Machine-learning estimates for known or invented materials (not calculations):

At the ML-HSE06+SOC level, the zinc telluride/In0.9375Al0.0625As0.8125Sb0.1875 heterojunction, (110) orientation, at the in-plane lattice constant of GaSb (remark: this method failed a lab check) shows an Ec(In0.9375Al0.0625As0.8125Sb0.1875) - Ec(ZnTe) of -1.43 eV.
According to ML-HSE06+SOC, MgSe0.0625Te0.9375/Hg0.125Cd0.875Te on CdTe(001) (remark: this method failed a lab check) has an Ec(Hg0.125Cd0.875Te) - Ec(MgSe0.0625Te0.9375) of -1.12 eV.
At the ML-HSE06+SOC level, the Hg0.3125Mg0.6875S0.625Te0.375/InAs0.25P0.625Sb0.125 heterojunction, (001) orientation, at the in-plane lattice constant of InAs (remark: this method failed a lab check) shows an Ec(InAs0.25P0.625Sb0.125) - Ec(Hg0.3125Mg0.6875S0.625Te0.375) of -0.40 eV.
According to ML-HSE06+SOC, the Al0.4375Ga0.5625As0.4375P0.5625/AlAs1−xPx (x = 0.6875) heterojunction, (001) orientation, at the in-plane lattice constant of GaAs (remark: this method failed a lab check) has an Ec(AlAs0.3125P0.6875) - Ec(Al0.4375Ga0.5625As0.4375P0.5625) of -0.33 eV.